Approximate values: calculated results with some random noise added.

For Sc substituting for Hf (ScHf) in o-HfO2 (Pca21, #29) (remark: the host may rearrange around Sc_Hf(+1)), approximate hybrid DFT (HSE06) gives the (0/1+) level's depth below the conduction band minimum as 5.60 eV.
The conduction-band offset (TaRuSb minus CdSe) obtained with approximate r²SCAN+rVV10 with HSE06 band edges for cubic TaRuSb(110) grown on cubic CdSe(110) is about 0.8 eV.
The value we adopt for the approximate r²SCAN+rVV10 with HSE06 band edges conduction-band offset (MgTe2 minus BaNiF6) of cubic MgTe2(100) grown on rhombohedral BaNiF6(10-10) is about 1.14 eV.
If you need the association energy for neutral defects (positive means attraction) for an Al–C defect pair (AlSi–CO) in alpha-quartz SiO2 (remark: Al_Si–C_O(0) has rearranged away from the named sites), approximate hybrid DFT (HSE06) gives 1.83 eV.
The approximate DFT (r2SCAN) activation energy for diffusion for Au-vacancy-assisted migration of Au-site Al in fcc Au (Fm-3m, #225) is 0.8 eV.
In the approximate r²SCAN+rVV10 with HSE06 band edges description of P63/mmc Tl(10-10) on C2/c SrSiO3(11-1) (remark: this method failed a lab check: a barrier's change between two metals on one substrate), the Schottky barrier to the conduction band is 2.01 eV.
In the case of Pt(001) on GaN(11−20) (wurtzite structure), the Schottky barrier to the conduction band from approximate r²SCAN+rVV10 with HSE06 band edges is about 1.94 eV.
The approximate r²SCAN with HSE06 band edges functional places the Schottky barrier to the valence band for crystalline Ti3WN4/a-HfO2, with 7 interfacial O atoms per nm² (remark: a learned potential made the glass; doubtful) at 2.34 eV.
For a Ga–Li defect pair (Ga_Si–Li_i) in alpha-quartz SiO2 (P3221, #154) (remark: Ga_Si–Li_i can rearrange into a lower defect), we find the approximate hybrid DFT (HSE06) association energy for Fermi energy at mid-gap (positive means attraction) to be about 1.1 eV.
For a system consisting of the Cu Σ17(223) GB with S substituted for Cu at the loose site, the approximate r²SCAN (VASP, on a learned potential's structure, coarse mesh) E_seg per defect is about 0.10 eV.
The approximate hybrid DFT (HSE06) result for the migration energy for two-dimensional diffusion in the (0 1 0) plane of Hf-vacancy-assisted migration of Hf-site La in polar orthorhombic HfO2 (Pca21, #29, net charge -5) (remark: The r2SCAN search in 96 sites also met a path whose top is at only about 2.7 eV) is 3.1 eV.
Our approximate hybrid DFT (HSE06) estimate of the (0/1+) level's depth below the conduction band minimum for a C–Sb defect pair (CSi–SbSi) in diamond cubic Si (Fd-3m, #227) is 0.22 eV.
For a system consisting of a H–H defect pair (H_i–H_i) in hexagonal La2O3 (P-3m1, #164), the approximate hybrid DFT (HSE06) association energy for neutral defects (positive means attraction) is 3.79 eV.
The predicted association energy for neutral defects (positive means attraction) for a Be–Mg defect pair (BeB–MgB) in c-BN, using approximate hybrid DFT (HSE06), is 1.2 eV.
The approximate r²SCAN+rVV10 with HSE06 band edges result for the valence-band offset (Rb2PtS2 minus TeO2) of orthorhombic Rb2PtS2(001) grown on tetragonal TeO2(100) is about 2.04 eV.
The approximate hybrid DFT (HSE06) result for the (2+/3+) level relative to the valence band maximum of a F–N defect pair (FO–NO) in bixbyite Sc2O3 is about 1.6 eV.
Approximate PBE0 predicts the (1+/2+) level relative to the valence band maximum for a C–C defect pair (CO–CO) in beta-Ga2O3 to be about 3.49 eV.
